Surrogate-model predictions

With estimated r2SCAN+rVV10, we obtain for a PaIr₃(100)/bcc W(100) stack a work of interfacial separation of 5.84 J/m^2.

Calculations on P6/mmm NbAu2(10-10) on Pnma Pd3B(110) with estimated r2SCAN+rVV10 yield a work of interfacial separation of 4.24 J/m^2.